Rough figures, taken from calculations and perturbed at random

According to approximate HSE06, In in interstitial configuration, q = +1 in WSe2 (bulk 2H) (remark: r2SCAN's barrier changed by -0.24 eV from the smaller supercell to the larger, so it may not be converged in the cell's size) has a kinetic barrier to long-range diffusion (within the (0 0 1) plane) of 1.46 eV.
At the approximate HSE06 level, B on the Ga site in hexagonal GaN shows a location of ε(+1/0) above the valence band edge of -0.04 eV.
According to approximate HSE06, C on O's site next to Si on Hf's site in monoclinic HfO2 has a defect-pair binding energy for C_O(-2) + Si_Hf(0) → C_O–Si_Hf(-2) of 1.21 eV.
According to approximate r2SCAN, interstitial Mn carrying total charge +1 in silicon (unpaired electrons: 4) has an activation energy for migration (in all three dimensions) of 0.93 eV.
At the approximate HSE06 level, a complex of the Mg_Al substitutional defect and the Ca-on-La substitution at nearest-neighbour separation in rhombohedral LaAlO3 shows an energy of the 0/-2 transition above the valence band top of 1.29 eV.
At the approximate r2SCAN level, Au(i) carrying total charge +3 in In2O3 (bixbyite) shows a migration energy (in all three dimensions) of 1.13 eV.
At the approximate HSE06 level, N on O's site next to Ta on Hf's site in Hf0.5Zr0.5O2 in hafnia's polar orthorhombic form, with Hf and Zr in alternate (001) planes shows a pair binding energy at total charge -2 of 0.35 eV.
According to approximate HSE06, the first-neighbour pair formed by the Mg_Ga substitutional defect and a single In atom replacing Ga in β-Ga2O3 has a binding energy (positive if they attract) (between neutral defects) of 0.08 eV.
According to approximate HSE06, the nearest-neighbour configuration of N substituting for C and a single C atom replacing Si in 4H-SiC has an energy lowering upon pairing, C_Si(0) + N_C(+1) + 2 e⁻ → C_Si–N_C(-1) of 1.88 eV.
According to approximate HSE06, migration of interstitial arsenic in WS2 (P63/mmc) (bulk 2H, charge -1) (remark: In r2SCAN a form with the displaced host atom further from the guest, or the host further rearranged, lies up to 0.3 eV below the lowest compact form) has a migration barrier (within the (0 0 1) plane) of 0.62 eV.
At the approximate HSE06 level, a S atom occupying an As site beside N replacing an As atom in zinc-blende GaAs shows a binding energy (positive if they attract) (between neutral defects) of 0.42 eV.
According to approximate HSE06, the first-neighbour pair formed by Al substituting for Mg and one Sc atom in place of a host Mg atom in MgO (Fm-3m) (remark: at or just beyond a band edge in HSE06) has a +1/0 charge-state transition energy above the VBM of 6.77 eV.
According to approximate HSE06, the V_O defect immediately neighbouring one F atom in place of a host O atom in sapphire (Al2O3) (remark: F_O–v_O(-2) has rearranged away from the named sites; at or just beyond a band edge in HSE06) has a transition level above valence band (-2/-3) of 8.34 eV.
According to approximate HSE06, the Ga_Si-Na_i pair in α-quartz SiO2 has a binding energy for all-neutral constituents of 7.24 eV.
At the approximate r2SCAN level, interstitial As diffusion in ZnTe (F-43m) (zinc-blende, charge +1) shows a migration barrier (in all three dimensions) of 0.84 eV.
At the approximate HSE06 level, N at a site normally held by O as a nearest neighbour of one Si atom in place of a host Y atom in cubic Y2O3 shows a +2/+1 level relative to the VBM of 2.24 eV.